Surrogate-model predictions

Within surrogate r2SCAN, La(i) diffusion in GaP (q=+3) is found to have a migration barrier of 1.49 eV.

Within ML-estimated HSE06, an yttrium-for-copper substitution adjacent to vanadium at an interstitial site in Cu2O (Pn-3m) is found to have an association energy for Y(Cu)^2+ + vanadium(i)^+ -> (Y(Cu)-vanadium(i))^3+ (energy cost of separating the pair) of -0.76 eV.

A germanium–nitrogen defect pair (Ge(B)–N(B)) in h-BN was studied in ML-predicted HSE06 (remark: shallow levels aren't counted), where its acceptor ionization energy (0/−) equals 3.49 eV.

A nitrogen–oxygen defect pair (N(O)–O(i)) in monoclinic ZrO2 (P2_1/c) was studied in ML-estimated HSE06 (remark: shallow levels aren't counted), where its (+/−) transition level above the valence band equals 2.57 eV.